Q: What does ML-HSE give for non-crystalline Mg0.6Al0.25Ta0.08Si0.07O1.315 (remark: a learned potential made the glass)?
A: The estimated gap with tail states is 4.94 eV.